Estimates, from a fitted model

ML-estimated band gap [eV]
CrB0.8Fe0.2O3 is 2.4
Fe0.33P0.1V0.9O2 is 1.0
MnSbBr is 1.7
Bi0.54Sb1.46Se2.73S0.27 [Pnma] is 1.0
Cs2Ag0.8Li0.2BiCl6 is 2.8
AgSeN is 1.8
MnS5 is 2.2
AgCd2AlS4 is 2.6